Within ML-r2SCAN+rVV10, a-Ti33Se51S16 (remark: a learned potential made the glass) is found to have a dens. of 4.17 g/cc.
amorphous S50Y40Al10 oxide was studied in ML-r2SCAN (remark: a learned potential made the glass), where its ΔE_form equals -2.90 eV per atom.
SrCaMgSbP in Cmc21, orthorhombic was studied in ML-r2SCAN, where its ε_s equals 15.0.
Within ML-HSE06, K2GaH5 in C2/c, monoclinic is found to have an estimated VBM–CBM gap of 5.02 eV.
Within ML-r2SCAN, CaK4S3 in Cmcm, orthorhombic is found to have an E_form of -1.53 eV per atom.
Within ML-r2SCAN, the (0001) surface of Sr4La2Po3Te3 in R-3m is found to have a γ_surf of 0.63 J m⁻².
I4/mcm Ta2Si(211) on P4/nmm PrOCl(001) was studied in ML-r2SCAN+rVV10 with HSE06 band edges (remark: this method failed a lab check; 4f levels left out), where its n-type Schottky barrier equals 1.75 eV.
Within ML-HSE06, LiCdSiO3(OH) in P21, monoclinic is found to have an estimated VBM–CBM gap of 4.62 eV.